Approximate values from a learned model:

We ran ML-r2SCAN on the (10-11) surface of Th3NpN6 (space group R-3) (from the bulk band edges) and found that its ionization energy is 3.66 eV. We ran ML-HSE06 on the (001) face of Cl3O7Pr3Si2 (space group P21, No. 4) (from the bulk band edges) (remark: 4f levels left out) and found that its ionization energy is 8.38 eV. We ran ML-HSE06 on the (22-41) face of Mn3O18Te3Y2 (space group P321, No. 150) (from the bulk band edges) and found that its ionization energy is 8.35 eV. We ran ML-r²SCAN+U on the (131) surface of Ga2CuTaO6 (space group C2/c) (from the bulk band edges) and found that its ionization energy is 5.83 eV.